Learned estimates of DFT results for possibly hypothetical materials (not calculations).

Calculations on NiGe (101) [Pnma] on MgAl2O4 (110) [Fd-3m] with ML-r2SCAN+rVV10 (remark: this method failed a lab check) yield an ideal work of separation of 1.17 J m-2.

With ML-r2SCAN+rVV10, we obtain for BaS3 (001) [P-421m] on KCuO2 (010) [Cmcm], coincidence cell 2 (remark: this method failed a lab check) an ideal work of separation of 0.18 J m-2.

With ML-r2SCAN+rVV10, we obtain for Im-3m Ta(110) on F-43m AlP(110) (remark: this method failed a lab check) an ideal work of separation of 2.96 J m-2.

Calculations on Pm-3m PrB6(111) on Pm-3m TiIr3(100) with ML-r2SCAN+rVV10 (remark: this method failed a lab check) yield an ideal work of separation of 4.09 J m-2.